Estimates only: a machine-learned model predicted what each named method would give, and no value below is a calculation or measurement. Some random noise has been added.

The value we adopt for the ML-estimated r2SCAN meta-GGA segregation energy (final minus initial energy as the dopant leaves the semiconductor interior for the best interface site) of the carbon-on-Si substitution at the interface between NiGa and Si(001) (remark: an idealized interface) is about -0.45 eV.
Density functional theory with ML-estimated HSE06 hybrid DFT puts the E_b (positive means attraction) for neutral pair from neutral constituents for Zr at an interstitial site adjacent to Ti on a lattice site in elemental silicon-I at about 1.8 eV.
With ML-estimated HSE06 hybrid DFT, the binding energy of the complex for neutral pair from neutral constituents (isolated defects minus complex) for interstitial S complexed with W on a lattice site (Sᵢ–W(Ge)) in α-germanium is 1.47 eV.
Note on Zn in an interstitial position neighboring Sb incorporated on the Sn sublattice in α-stannous oxide (P4/nmm, #129): pairing energy for neutral defects (positive = bound) with ML-estimated HSE06 hybrid DFT is 0.12 eV.
Applied to Zn on Si's site next to interstitial Nb in diamond cubic Si (Fd-3m), ML-estimated HSE06 hybrid DFT gives the pair binding energy for neutral defects (energy released on pairing) as 2.50 eV.
The work of separation after relaxation that ML-estimated r2SCAN meta-GGA assigns to the W(110)/MoN(10-11) (δ-MoN structure) interface with 1.2e15 chlorine atoms per square centimetre (remark: not checked against measurements) is about 1.19 J/m2.
In the case of NiAl(110) in contact with MoC(10-10) (tungsten carbide structure) across an interface containing 1.4e15 atoms/cm² of nitrogen (remark: this method has passed no lab check, and failed one on pairs that react), the relaxed work of separation from ML-estimated r2SCAN+rVV10 is about 2.6 J/m2.
The value we adopt for the ML-estimated r2SCAN meta-GGA best-site segregation energy (interface minus semiconductor interior) of one sulfur atom in an interstitial position at the Si(001) face beneath a layer of amorphous Y₀.₈Al₀.₂O₁.₅ (remark: an idealized interface; a learned potential made the glass) is about -3.3 eV.
Property: binding energy of the complex (neutral pair from neutral constituents, energy cost of separating the pair); system: a pair made of a Na substitutional on Ge and a Ta substitutional on Ge (NaGe–TaGe) in zinc blende Si0.5Ge0.5 (an ordered alloy); ML-estimated HSE06 hybrid DFT value: about 1.3 eV.
Here the pair binding energy for neutral pair from neutral constituents (positive if bound) for a vacancy of Si next to Ag on Hf's site in HfSiO4 (I41/amd) is given by ML-estimated HSE06 hybrid DFT as 0.01 eV.
Checked the ML-estimated HSE06 hybrid DFT binding energy Eb (neutral defects, positive means attraction) for a Se vacancy defect adjacent to a Cu dopant on a Zn site in cubic zinc selenide and got 2.7 eV.
Density functional theory with ML-estimated HSE06 hybrid DFT puts the pair binding energy for neutral pair from neutral constituents (> 0 is attractive) for N on O's site next to interstitial Fe in α-Al2O3 (R-3c) at 6.0 eV.
At the ML-estimated r2SCAN meta-GGA level, the segregation energy per atom (most stable interface position minus a position inside the semiconductor) for tellurium occupying one Si site at the Si(001) face beneath a layer of Sc₅Sn₃ (remark: an idealized interface) is about -2.4 eV.
